Neither calculated nor measured, every value below is a machine-learned model's estimate of what the named method would find. Some random noise has been added.

Method: estimated DFT-r2SCAN; property: segregation energy per dopant atom; structure: phosphorus on a host lattice site at the interface of Mo on Ge(001) (remark: an idealized interface); value: -1.72 eV.
Estimated DFT-r2SCAN | the manganese interstitial at the buried interface of Cr$_3$Ge-covered Ge(111) (remark: an idealized interface) | segregation energy (best interface site versus semiconductor bulk, negative values favour pile-up) | -3.8 eV
Checked the estimated DFT-r2SCAN interfacial segregation energy for bismuth at a site normally held by Si sitting between the Ca (fcc) film and the Si(001) surface (remark: an idealized interface) and got -2.9 eV.
Estimated best-site segregation energy for interstitial molybdenum at the VPt/SiGe(110) interface (remark: an idealized interface) (estimated DFT-r2SCAN): -2.14 eV.
Based on estimated DFT-r2SCAN, the energy of segregation (dopant at the optimal interface site minus dopant in the semiconductor) for a single chromium interstitial at the boundary between Ge(001) and a film of a-Lu$_2$O$_3$ (remark: an idealized interface; a learned potential made the glass) is estimated at about -1.20 eV.
Modelling one aluminum atom in place of a host Ge atom at the ScNi$_2$ (relaxed from COD 1522484)/Ge(110) interface (remark: an idealized interface) with estimated DFT-r2SCAN, one finds that the segregation energy per dopant atom is about -0.46 eV.
The estimated DFT-r2SCAN number for the energy of segregation (dopant at the optimal interface site minus dopant in the semiconductor) of substitutional gallium on the Si site at the plane of contact between Re and SiGe(001) (remark: an idealized interface) is -0.4 eV.
[estimated DFT-r2SCAN] The best-site segregation energy for a substitutional magnesium atom sitting between the Er film and the SiGe(001) surface (remark: an idealized interface) is about -2.14 eV.
Within the estimated DFT-r2SCAN approximation, the dopant segregation energy for one magnesium atom in place of a host Ge atom at the interface of Ge(001) with an overlayer of ScGe (CrB type) (remark: an idealized interface) takes the value -1.2 eV.
